Crystal & Symmetry & Functional & Result \\
\hline
F6 Mo1 Tl1 & P2, monoclinic & ML-r2SCAN+U & vibrational free energy at 298 K -10 meV per atom \\
F3 Mg1 Na1 & Pm$\bar{3}$m, cubic & ML-r2SCAN shifted to the HSE06 gap & E$_{onset}$ (direct absorption, α = 1/μm) 9.23 eV \\